Rough figures, taken from calculations and perturbed at random.

We consider a vacancy of N next to interstitial H in Si2N2O (Cmc21) (remark: v_N–H_i(+4) may not be converged; v_N–H_i can rearrange into a lower defect; at or just beyond a band edge in HSE06), for which the approximate HSE (2+/4+) defect level above the top of the valence band is about -0.2 eV.
Method: approximate r²SCAN; property: (4+/5+) defect level above the top of the valence band; structure: the N–Si complex (N_O–Si_Ge) in rutile germanium dioxide (remark: N_O–Si_Ge(+5) may not be converged; N_O–Si_Ge(+4) has rearranged away from the named sites); value: about -0.26 eV.
Based on approximate r²SCAN, the (4−/3−) defect level above the top of the valence band for a vacancy of Ge next to a vacancy of Ge in diamond-cubic Ge (Fd-3m) is estimated at about 0.59 eV.
The entry for the F–N complex (F_O–N_O) in sinoite (disilicon dinitride oxide) records the approximate HSE (0/+) defect level above the top of the valence band as 1.7 eV.
The (0/+) defect level above the top of the valence band that approximate HSE assigns to the Al–Ti complex (Al_Zr–Ti_Hf) in HZO (HfZrO4) (Pc, No. 7, ordered mixed crystal) (remark: the host may rearrange around Al_Zr–Ti_Hf(+1)) is about -0.1 eV.
At the approximate PBE0 level, the (−/0) defect level above the top of the valence band for B on Al's site next to Sc on Al's site in wurtzite AlN (P63mc) is about 5.45 eV.
Using approximate r²SCAN, we find that the (0/+) defect level above the top of the valence band for Y on Al's site in wurtzite AlN (P63mc) is about -0.8 eV.
The predicted (0/+) defect level above the top of the valence band for the As–vacancy complex (As_Ge–V_Ge) in rutile germanium dioxide (remark: As_Ge–v_Ge(+1) can rearrange into a lower defect; the host may rearrange around As_Ge–v_Ge(+1); the host may rearrange around As_Ge–v_Ge(0); As_Ge–v_Ge can rearrange into a lower defect), using approximate r²SCAN, is about 0.76 eV.
Based on approximate r²SCAN, the (0/+) defect level above the top of the valence band for substitutional N in diamond cubic silicon is estimated at about 0.11 eV.
With the approximate r²SCAN functional, the (5−/4−) defect level above the top of the valence band for Ti on Zr's site next to a vacancy of Zr in monoclinic ZrO2 (P21/c) (remark: some electrons of Ti_Zr–v_Zr(-5) may be the host's own; Ti_Zr–v_Zr(-5) may not be converged; Ti_Zr–v_Zr can rearrange into a lower defect) works out to 4.3 eV.
Approximate PBE0 puts the (−/0) defect level above the top of the valence band for the Sn–vacancy complex (Sn_Hf–V_Hf) in monoclinic hafnium oxide (remark: the host may rearrange around Sn_Hf–v_Hf(0); the host may rearrange around Sn_Hf–v_Hf(-1); Sn_Hf–v_Hf can rearrange into a lower defect) at 1.9 eV.
The value we adopt for the approximate r²SCAN (3−/2−) defect level above the top of the valence band of a vacancy of W next to interstitial H in 2H-WS2 (P63/mmc) (remark: v_W–H_i(-3) may not be converged; at or just beyond a band edge in HSE06) is about 1.30 eV.
